Ba5Sr7ZrSc3 in R-3m / ML-r2SCAN meta-GGA / compression modulus: 13.8 GPa
monoclinic YAgCsCl5 in C2/c / ML-r²SCAN+rVV10 / compression modulus: 20.0 GPa